Estimated by a model fitted to DFT

Task: estimate the ML-r2SCAN+rVV10 result for the Mg(0001)/Hf$_{5}$Ge$_{3}$(0001) interface.
Answer: work of separation 2.2 J/m²

Task: estimate the ML-r2SCAN+rVV10 result for the SrGa$_{4}$(101)/NiSi(001) interface.
Answer: work of separation 2.1 J/m²

Task: estimate the ML-r2SCAN+rVV10 result for Fm-3m TaN(100) on P21/m HfTe3(001).
Answer: work of separation 1.2 J/m²

Task: estimate the ML-r2SCAN+rVV10 result for the bcc W(110)/Sr$_{3}$P$_{2}$O$_{8}$(0001) interface (remark: this method failed a lab check: work of separation).
Answer: work of separation 0.5 J/m²